Compound & Space group & System & Method & Remark & Result \\
\hline
monoclinic Cu2Pb3S8Sr4 & C2/m & (001) slab & ML-DFT (r2SCAN) & - & surface energy 0.34 J/m² \\
monolayer WSi2N4 on Re(10-10) & - & - & ML-r2SCAN+rVV10 with HSE06 band edges & this method failed a lab check & electron barrier 0.76 eV \\
cubic Mg4P2Te & Fd-3m & (100) slab & ML-DFT (r2SCAN) & - & surface energy 0.67 J/m² \\
cubic Al3In2RhTi2 & Pn-3m & - & ML-DFT (r2SCAN) & - & shear modulus 56 GPa \\
Mg2ScCl6 & P-1 & - & ML-r2SCAN+rVV10 & - & predicted band gap 0.62 eV \\
LuYAl2O6 & P21/m & - & ML-DFT (r2SCAN) & - & formation energy -3.63 eV per atom \\
MgRuAl2 & Fm-3m & (100) surface & an ML model of the study of adsorption in HSE06+D4 (starting from r2SCAN+rVV10's structures) & - & adsorption energy of CO by HSE06+D4 -1.11 eV \\
tetragonal CsLaSe4 & P4/nbm & - & ML-DFT (r2SCAN) & - & bulk modulus 31.9 GPa \\